Properties predicted by machine learning for real and hypothetical materials (not calculations)

ScRbKSe<sub>3</sub> (space group C2/c, monoclinic) was studied in ML-HSE06, where its electronic polarizability equals 24.3 Å³ per formula unit. Within ML-r²SCAN+rVV10, amorphous Te<sub>0.8</sub>Ag<sub>0.14</sub>Sn<sub>0.06</sub> (remark: a learned potential made the glass) is found to have an avg. bond length of 2.889 Å. CaCsPO<sub>4</sub> (space group I-4, tetragonal) was studied in ML-r²SCAN, where its stiffness coefficient c<sub>33</sub> equals 57 GPa. LiP3H2 (space group Pna21) was studied in ML-r²SCAN shifted to the HSE06 gap, where its birefringence (λ = 589 nm) equals 0.197.